Rough figures, taken from calculations and perturbed at random

Task: estimate the approximate HSE06 result for calcium replacing a hafnium atom paired with a copper interstitial in m-HfO2.
Answer: energy of the -1/-3 transition above the valence band top 5.37 eV